Machine-learning estimates, not calculations

CrB4(101) (Pnnm) on top of SiS2(110) (Ibam) by ML-r2SCAN+rVV10 (remark: this method failed a lab check: work of separation) => work of separation 0.42 J/m²